Q: What does ML-r2SCAN+rVV10 give for tin ditelluride in R-3m, No. 166 (at a temperature of 300 K)?
A: The median MFP of heat-carrying phonons is 19.2 nm.

Q: What does ML-r2SCAN, against HSE06's band edges give for W(As) in MgCdSi2As4 in I-4, No. 82?
A: The min(ET − EV, EC − ET) for the deepest defect level is 0.76 eV.

Q: What does ML-r2SCAN+rVV10 give for a Ga(010)/Ti2N(110) stack (remark: this method failed a lab check)?
A: The contact angle θ is 9 degrees.

Q: What does ML-r2SCAN give for MnSnO4 in Cmmm, No. 65 (at a temperature of 300 K)?
A: The lattice thermal diffusivity αL is 14.3 mm²/s.

Task: estimate the ML-r2SCAN result for Y5Cu2Te in I4/mcm, No. 140.
Answer: lowest free-carrier plasma energy 1.70 eV

Q: What does ML-r2SCAN shifted to the HSE06 gap give for Na2CaEuCr2H12 in P-1?
A: The optical constant n at 589 nm is 2.32.

Q: What does ML-r2SCAN give for CuGa2PSe2 in I-4m2, No. 119?
A: The effective mass of holes in the a–b plane is 0.58 m0.

Task: estimate the ML-r2SCAN result for Sc2Pt2In3Ni in Cm, No. 8.
Answer: LSPR quality factor −ε′/ε″ (λ = 633 nm) 0.07

Q: What does ML-r2SCAN give for CaVInSi2Pt4 in Pnma, No. 62?
A: The dip position in the reflection spectrum is 544 nm.

Task: estimate the ML-r2SCAN+U result for HgCr2GeO6 in R3, No. 146.
Answer: logarithmic volume derivative of the magnetic moment 0.16

Q: What does ML-r2SCAN+rVV10 give for Al5As3Se3 in Pmm2, No. 25 (at a temperature of 300 K)?
A: The phonon frequency below which 90% of the heat is carried is 119 cm-1.

Task: estimate the ML-r2SCAN result for Mg2PtZn3 in P4/nmm, No. 129.
Answer: reflectance at the local minimum of the reflection spectrum 63.7 %

Q: What does ML-r2SCAN give for AlV8Ni8As7 in P4/nmm?
A: The ε′(633 nm) is 4.5.

Q: What does ML-r2SCAN+U+rVV10 give for Ba3Zn2Co4F20 in R-3m, No. 166?
A: The estimated slope of the minimum direct gap vs. ln(V/V0) is 0.78 eV.

Q: What does ML-r2SCAN give for Ni4RuS4 in I-42m, No. 121?
A: The longitudinal wave speed cL is 5.66 km s⁻¹.

Task: estimate the ML-r2SCAN result for CoRuZnGa in I-4m2.
Answer: absorptive part of the interband relative permittivity at 1 eV 34.1